formula & space group & system & theory & result \\
\hline
BaZn2Sb6Ir2Pd3Pt6 & No. 25 & - & ML-r2SCAN meta-GGA & plasma energy ħω_p 3.43 eV \\
MnAg4H4PdBr4 & C2 & (001) surface & ML-r²SCAN+rVV10 & ionization potential (IP) 5.89 eV \\